Estimates for ideal, clean interfaces

| compound | functional | remark | ideal work of separation [J/m2] |
|---|---|---|---|
| cubic LaPd3(100)/hexagonal SrAs(10-10) | ML-r²SCAN+rVV10 | this method failed a lab check: work of separation | 2.2 |
| I-4 Cu2ZnSnSe4(001) on Fd-3m Ge(100) | ML-r²SCAN+rVV10 | - | 1.3 |
| monoclinic Ni3Sn4(100)/rock-salt NbN(100) | ML-r²SCAN+rVV10 | - | 2.3 |
| hexagonal Ru(0001)/monoclinic ZrSe3(001) | ML-r²SCAN+rVV10 | this method failed a lab check: work of separation | 1.8 |
| Pm-3m HoRh(111) on P63/mcm Sc5Si3(0001) | ML-r²SCAN+rVV10 | - | 3.6 |
| face-centered cubic Au(100)/tetragonal CsAgO(110) | ML-r²SCAN+rVV10 | this method failed a lab check: work of separation | 0.7 |
| I4/mmm ZrH2(101) on R-3c Zr3O(10-11) | ML-r²SCAN+rVV10 | - | 2.4 |
| tetragonal Mo5Si3(110)/wurtzite CuI(11-20) | ML-r²SCAN+rVV10 | this method failed a lab check: work of separation | 1.5 |
| A15 Nb3Te(111)/antifluorite Na2O(111) | ML-r²SCAN+rVV10 | this method failed a lab check: work of separation | 1.8 |
| body-centered cubic Li(100)/GdFeO3-type SrRuO3(010) | ML-r²SCAN+rVV10 | - | 3.3 |
| P4/mbm V3B2(100) on Fm-3m ScSb(100) | ML-r²SCAN+rVV10 | - | 2.9 |
| Fm-3m Co2FeAl(111) on Fm-3m ZrO2(111) | ML-r²SCAN+rVV10 | this method failed a lab check: work of separation | 1.5 |
| hexagonal La(0001)/body-centered cubic Ra(110) | ML-r²SCAN+rVV10 | - | 1 |
| tetragonal CdZnTe2(001) [zincblende (100)]/tetragonal MgH2(110) | ML-r²SCAN+rVV10 | - | 0.6 |
| orthorhombic ScSi(001)/tetragonal W2B(001) | ML-r²SCAN+rVV10 | - | 3.6 |
| film of Y(0001) on scheelite-type BaWO4(001) | ML-r²SCAN+rVV10 | this method failed a lab check: a work of adhesion's change between two substrates | 1.3 |
| AgMg(110) on HfO2(210) (polar orthorhombic hafnia structure) | ML-r²SCAN+rVV10 | this method failed a lab check: a work of adhesion's change between two substrates | 1.3 |
| hexagonal WN(10-10)/L12 PaIr3(100) | ML-r²SCAN+rVV10 | - | 2.9 |
| I-42d ZnSnSb2(100) on Fm-3m CaS(100) | ML-r²SCAN+rVV10 | - | 0.2 |
| orthorhombic VB(010)/hexagonal V2AlC(0001) | ML-r²SCAN+rVV10 | - | 6.1 |
| hexagonal WN(10-10)/body-centered cubic Ta(110) | ML-r²SCAN+rVV10 | - | 4.4 |
| tetragonal K2MgH4(001)/tetragonal LaOF(100) | ML-r²SCAN+rVV10 | - | 0.8 |
| film of K(110) on rutile-type MgF2(100) | ML-r²SCAN+rVV10 | this method failed a lab check: a work of adhesion's change between two substrates | 0.4 |
| orthorhombic Pb3O4(100)/cubic Ca3SnO(110) | ML-r²SCAN+rVV10 | - | 1.7 |